# Approximate values from a learned model for possibly hypothetical materials (not calculations)

Calculations on a (111) slab of Fe2Al intermetallic (Fddd, orthorhombic) with ML-r²SCAN yield a workfunction of 4.19 eV. With ML-r²SCAN, we obtain for a (0001) slab of BaMg2Rh intermetallic (R3, rhombohedral) a γ_surf of 0.56 J/m^2. With ML-r²SCAN with HSE06 band edges, we obtain for PtBi2 deposited on ZnS(001) (remark: this method failed a lab check) a Φ_Bn of 1.62 eV. With ML-r²SCAN+rVV10, we obtain for amorphous Si–Zr–O–N (33.9 at.% Si, 6.5 at.% Zr, 17.3 at.% O and 42.3 at.% N) (remark: a learned potential made the glass) an E of 185 GPa. With ML-r²SCAN, we obtain for Ca4AlGe3 (calcium aluminum germanide) (Pmm2, orthorhombic) a shear modulus G of 36.8 GPa. Calculations on a (210) slab of NiThSi2 (nickel thorium silicide) (P21/m, monoclinic) with ML-r²SCAN yield a γ_surf of 1.43 J/m^2. With ML-r²SCAN+rVV10, we obtain for amorphous Hf76Si15Ti9 oxide (remark: a learned potential made the glass) a gravimetric density of 7.91 g/cm3. With ML-r²SCAN, we obtain for Li3Zn2TaN4 (lithium zinc tantalum nitride) (P21/m, monoclinic) a bulk modulus of 107 GPa. Calculations on the (110) surface of Ba2SiO4 (I4/mmm) with ML-r²SCAN+rVV10 yield an IP of 4.57 eV. With ML-HSE06 + spin-orbit coupling, we obtain for InGaAs (37.5% In)/ZnSeTe (18.75% Te) on a (001) Al0.75Ga0.25As substrate (remark: this method failed a lab check) a ΔE_c (second layer relative to the first layer) of 0.52 eV. With ML-r²SCAN+rVV10 with HSE06 band edges, we obtain for LaRh(001)/AgInS2(110) (remark: this method failed a lab check) a Φ_Bn of -0.05 eV. With ML-HSE06 + spin-orbit coupling, we obtain for InGaAs (37.5% In)/InGaP (62.5% In) on a (110) GaAs substrate (remark: this method failed a lab check) a ΔE_c (second layer relative to the first layer) of 0.34 eV. Calculations on Na5TiNb2Fe2F21 (Pnma, orthorhombic) (evaluated at temperature T = 300 K) with ML-r²SCAN yield a phonon thermal conductivity of the isotopically pure crystal of 0.98 W/m·K. With ML-r²SCAN+rVV10, we obtain for Si12F18S6 (C2/c, monoclinic) an average electron effective mass of 0.90 m₀. Calculations on Ca0.5Pb0.5Zr0.5Sn0.5O3/SrZr0.75Hf0.25O3 on a (001) K0.5Na0.5TaO3 substrate with an ML model of a dielectric-dependent hybrid + spin-orbit coupling (remark: this method failed a lab check) yield a ΔE_c (second layer relative to the first layer) of 0.20 eV. With ML-r²SCAN, we obtain for Ti5GeSi2 (Cmcm, orthorhombic) a formation energy per atom of -0.75 eV/atom.